Estimates for ideal, clean interfaces

- GaF3 (01-12)/MgTiO3 (01-12): surrogate r2SCAN+rVV10 work of separation per unit area 1.7 J/m2
- YSi (001)/SrSn (111): surrogate r2SCAN+rVV10 work of separation per unit area 1.07 J/m2
- P63/mcm Zr5Si3(0001) on Fm-3m Co2FeGa(111): surrogate r2SCAN+rVV10 work of separation per unit area 4.16 J/m2
- Pt2Te3 (0001)/Rb2PbCl6 (111): surrogate r2SCAN+rVV10 (remark: this method failed a lab check: work of separation) work of separation per unit area 0.27 J/m2